A fitted model's guesses (not first-principles results).

Crystal, Space group, Functional, Result
Hg3Ge2O7Cl3, #160, ML-r²SCAN+U+rVV10, formation energy -1.0 eV atom⁻¹
AgV2Te4, I41/amd, ML-r²SCAN+rVV10, bulk elastic modulus 58 GPa
BaNi2Ga2(103) slab, #139, ML-r2SCAN, surface formation energy 0.8 J/m^2
Pt3Sn(111)/1L antimonene contact, -, ML-r²SCAN+rVV10, unrelaxed work of adhesion 1.7 J/m^2